These calculated values have been blurred a little, so none is exact

crystal, space group, case, theory, remark, result
4H-SiC, P63mc, H_i defect and As occupying one Si site on neighbouring sites, approximate HSE06, -, (+2/0) level measured from the valence band maximum 1.84 eV
monoclinic HfO2, P21/c, complex of an Al_Hf substitution and substitutional Ti on the Hf sublattice, approximate HSE06, -, "energy lowering upon pairing, Al_Hf(-1) + Ti_Hf(-2) → Al_Hf–Ti_Hf(-3) -0.2 eV"
α-quartz SiO2, P3221, V_Si-H_i pair, approximate HSE06, v_Si–H_i(-1) may not be converged, ε(-1/-2) − E_V 4.58 eV
HfZrO4, Pc, "vacant O site with the O monovacancy as its nearest neighbour, an ordered alloy", approximate HSE06, -, binding energy with the Fermi level at the conduction band's bottom -0.04 eV
wurtzite AlN, -, Mg substituting for Al paired with Mg on the Al site, approximate HSE06, -, ε(+1/0) referenced to the valence band edge -0.01 eV
Rh, Fm-3m, "vacancy-assisted Pd on Rh sites (with V_Rh), fcc", approximate r2SCAN, -, migration barrier (in all three dimensions) 1.77 eV
C, Fd-3m, nearest-neighbour pair of Al on the C sublattice and the O_C substitutional defect, approximate HSE06, -, binding energy (positive if they attract) (Al_C(0) + O_C(+1) → Al_C–O_C(+1)) 4.79 eV
α-GaN, -, Li at a site normally held by Ga as a nearest neighbour of the Zn-on-Ga substitution, approximate HSE06, -, binding energy (positive if they attract) (Li_Ga(-2) + Zn_Ga(-1) → Li_Ga–Zn_Ga(-3)) -1.1 eV
diamond cubic Si, Fd-3m, Al on the Si sublattice and interstitial C side by side, approximate HSE06, Al_Si–C_i can rearrange into a lower defect, transition level above valence band (0/-1) 0.67 eV
alpha-Al2O3, R-3c, C_Al-F_O pair, approximate HSE06, C_Al–F_O(-4) can rearrange into a lower defect; C_Al–F_O(-4) has rearranged away from the named sites; C_Al–F_O(-4) may not be converged; C_Al–F_O can rearrange into a lower defect; the host may rearrange around C_Al(-3), binding energy of the pair in charge state -4 5.95 eV
hexagonal La2O3, P-3m1, nearest-neighbor pair of an oxygen vacancy and the lanthanum vacancy, approximate HSE06, -, binding energy (positive if they attract) (v_La(-3) + v_O(+1) → v_La–v_O(-2)) 0.07 eV
InGaZnO4, P2/m, "nearest-neighbor pair of a Ga vacancy and substitutional W on the In sublattice, an ordered alloy", approximate HSE06, W_In–v_Ga can rearrange into a lower defect; W_In(+3) may not be converged; v_Ga(-2) can rearrange into a lower defect; v_Ga can rearrange into a lower defect, "complex binding energy, W_In(+3) + v_Ga(-2) → W_In–v_Ga(+1) 2.89 eV"
zinc-blende InP, -, substitutional P on the In sublattice beside Cd at an In site, approximate HSE06, -, binding energy of the 0 complex 0.55 eV
rutile TiO2, -, "Fe_i^+3, unpaired electrons: 3", approximate r2SCAN, "The test that the top is a first-order saddle didn't settle; If the spin changes on the way, to 5 unpaired electrons, the barrier in r2SCAN could be as low as 0.20 eV; In HSE06 the form with 5 unpaired electrons is 0.30 eV lower, and its own barrier is 0.24 eV", rate-limiting migration barrier (along [0 0 1]) 0.23 eV
monoclinic ZrO2, -, F_O-N_O pair, approximate HSE06, -, "complex binding energy, F_O(+1) + N_O(+2) → F_O–N_O(+3) 0.11 eV"
ZnSe, -, "0 state of interstitial Ge atoms, zinc-blende", approximate r2SCAN, -, kinetic barrier to long-range diffusion (in all three dimensions) 0.52 eV
zinc-blende GaAs, -, Mg_Ga-O_As pair, approximate HSE06, -, 0/-1 level below the conduction band minimum 0.25 eV
bixbyite In2O3, -, Hf on In's site next to a vacancy of In, approximate HSE06, the host may rearrange around Hf_In–v_In(+1), +1/-2 thermodynamic level (from VBM) 1.78 eV
β-Ga2O3, -, Fe on the Ga sublattice and S occupying one O site side by side, approximate HSE06, Fe_Ga–S_O(+5) may not be converged; the host may rearrange around Fe_Ga–S_O(+5); S_O(+4) may not be converged; the host may rearrange around S_O(+4), binding energy (attraction positive) for Fe_Ga(+1) + S_O(+4) → Fe_Ga–S_O(+5) 0.3 eV
bixbyite Sc2O3, -, V_Sc vacancy beside Mg substituting for Sc, approximate HSE06, Mg_Sc–v_Sc(-4) may not be converged, (-1/-4) level measured from the valence band maximum 1.45 eV